Machine-learning estimates, not calculations

{"formula": "bcc niobium(110)/orthorhombic zirconium pentatelluride (010) stack", "xc": "surrogate r2SCAN+rVV10", "work of separation per unit area [J m⁻²]": 1.7}
{"formula": "sulvanite-type copper vanadium selenide (110)/monoclinic Bi₂In₄S₉(001) stack", "xc": "surrogate r2SCAN+rVV10", "work of separation per unit area [J m⁻²]": 0.8}
{"formula": "P-62m TaN(11-20) on P4/mmm NbIr(110)", "xc": "surrogate r2SCAN+rVV10", "work of separation per unit area [J m⁻²]": 3.8}
{"formula": "fluorite-type nickel disilicide (111)/α-Pt₂Si(101) stack", "xc": "surrogate r2SCAN+rVV10", "work of separation per unit area [J m⁻²]": 2.5}